Predictions of a model fitted to DFT.

ML-r2SCAN+rVV10 gives the Lu3Al8TlAs12 (310) surface [Cmc2_1, No. 36] (from the bulk band edges) an ionization potential (IP) of 5.2 eV.
ML-HSE06 gives the Li4Al3Ge3O12I (110) surface [P-43n, No. 218] (from the bulk band edges) an ionization potential (IP) of 8.0 eV.
ML-HSE06 predicts that the K2Mg2TeO6 (11-1) surface [C2/m, No. 12] (from the bulk band edges) has an ionization potential (IP) of 5.8 eV.
ML-HSE06 gives the (112) surface of ScZr2F11 [Ibam] (from the bulk band edges) an ionization potential (IP) of 12.1 eV.